Estimated by a model fitted to DFT

Ba2PbO4(001) with a TbMg(100) overlayer
functional: surrogate r2SCAN+rVV10
remark: this method failed a lab check: work of separation
work of separation: 3.81 J/m²

RbTmO2(10-14) with a SrGeTeO6(11-22) overlayer
functional: surrogate r2SCAN+rVV10
work of separation: 0.91 J/m²

Pm-3m RbAu(110) on P42/nmc ZrO2(100)
functional: surrogate r2SCAN+rVV10
work of separation: 0.72 J/m²

ZnSe(110) with a WC(10-10) overlayer
functional: surrogate r2SCAN+rVV10
remark: this method failed a lab check: work of separation
work of separation: 0.88 J/m²

Cu2S(101) with a BaMoO3(110) overlayer
functional: surrogate r2SCAN+rVV10
remark: this method failed a lab check: work of separation
work of separation: 1.05 J/m²

Im-3m Ta(100) on P4/mbm Nb3Si2(110)
functional: surrogate r2SCAN+rVV10
work of separation: 5.03 J/m²

Zr2Se(100) with a Cu(100) overlayer
functional: surrogate r2SCAN+rVV10
work of separation: 2.1 J/m²

YSF(10-10) with a MgAg(110) overlayer
functional: surrogate r2SCAN+rVV10
remark: this method failed a lab check: work of separation
work of separation: 0.54 J/m²

Mg-terminated cubic perovskite-type KMgF3(001)/Ir(001) interface
functional: surrogate r2SCAN+rVV10
remark: this method failed a lab check: a work of adhesion's change between two substrates
work of separation: 0.62 J/m²

I4/mcm Mo5Si3(100) on Pm-3m YZn(100)
functional: surrogate r2SCAN+rVV10
work of separation: 3.52 J/m²

P63/mmc Dy(0001) on Pm-3n Nb3Ge(111)
functional: surrogate r2SCAN+rVV10
work of separation: 3.16 J/m²

CuAu(001) with a Pd3Sn(100) overlayer
functional: surrogate r2SCAN+rVV10
work of separation: 4.4 J/m²